# Predictions of a model fitted to DFT (not first-principles results)

Q: What does ML-DFT (r2SCAN) give for intermetallic Mg2Co3Au (R-3m)?
A: The unscreened intraband plasma energy is 5.51 eV.

Task: estimate the ML-DFT (r2SCAN) result for Rh2WIn (P4/mmm).
Answer: ε″(633 nm) 26.9